formula & method & remark & rigid work of separation [J/m^2] \\
\hline
Sn3Zn on amorphous SiO2 & ML-DFT-r2SCAN & a learned potential made the glass & 0.07 \\